Neural-network predictions for known or invented materials (not first-principles results)

La₆Ti₃SbSe₂ (space group C2/m) by ML-r²SCAN+rVV10 => elastic stiffness constant C33 88 GPa
Ca2SrAu6 (space group Pmma) by ML-r2SCAN => elastic stiffness constant C33 87 GPa
TmRu₄B₄ (space group P3̄m1) by ML-r2SCAN => elastic stiffness constant C33 434 GPa
Ba₁₈Co₂Ge₃As (space group Pmma) by ML-r²SCAN+rVV10 => elastic stiffness constant C33 24 GPa
In₂Zr₃SF₁₂ (space group R3̄m) by ML-r2SCAN => elastic stiffness constant C33 55 GPa
Mn₇Al₁₄In₇FeCo₄ (space group P1) by ML-r2SCAN => elastic stiffness constant C33 170 GPa
BiMg2GaO6 (space group R3) by ML-r2SCAN => elastic stiffness constant C33 260 GPa
Sr₄Sb₂Rh (space group I4/mmm) by ML-r2SCAN => elastic stiffness constant C33 75 GPa
SrPd2F6 (space group P-1) by ML-r²SCAN+rVV10 => elastic stiffness constant C33 84 GPa
RbHg₂AlTe₄ (space group P3̄m1) by ML-r²SCAN+rVV10 => elastic stiffness constant C33 33 GPa
Rh₃Au₄Sn₂ (space group C2/m) by ML-r2SCAN => elastic stiffness constant C33 227 GPa
Y2Rh2Zn3 (space group C2/m) by ML-r2SCAN => elastic stiffness constant C33 146 GPa
KCuCrSe₂S (space group P2₁/m) by ML-r²SCAN+rVV10 => elastic stiffness constant C33 66 GPa
Ti₅TaCu₂ (space group Cm) by ML-r2SCAN => elastic stiffness constant C33 197 GPa
Sc₂Mn₄Ir₃ (space group Cmcm) by ML-r2SCAN => elastic stiffness constant C33 227 GPa
LaNi₃Ge (space group P4mm) by ML-r2SCAN => elastic stiffness constant C33 158 GPa